Neural-network predictions (not first-principles results).

ML-hybrid DFT (HSE06) predicts that LaIrS [P213, cubic] has an estimated VBM–CBM gap of 0.30 eV.
ML-DFT (r2SCAN) predicts that Zn2Ni2Ge [Immm, orthorhombic] has a heat of formation of -0.18 eV per atom.
ML-r²SCAN, quasi-harmonic to first order gives Mo4P3Te2 [R-3m, rhombohedral] a mean linear thermal expansion coefficient at 300 K from r2SCAN of 9.2 ×10⁻⁶ K⁻¹.
ML-r²SCAN+rVV10 predicts that Cs3ScSbAs [Ima2] has a shear modulus of elasticity of 6.6 GPa.
ML-r²SCAN+rVV10 predicts that Ba2GdY3Hf3Te7 [P4/mmm] has a plasma energy of 2.96 eV.
ML-r²SCAN+rVV10 gives Si:H glass (7 at.% H, mass density 2.354 g cm⁻³) (remark: a learned potential made the glass) a Young's modulus of elasticity of 114 GPa.
an ML model of a dielectric-dependent hybrid + SOC predicts that the Ba0.5Ca0.5TiO3–LaGaO3 heterointerface on AgTaO3(001) (remark: this method failed a lab check) has a conduction-band offset (second layer minus the first layer) of 2.05 eV.
ML-DFT (r2SCAN) predicts that the (001) surface of Lu3Ag2Zn2 [I4/mmm] has a surface energy of 1.30 J/m2.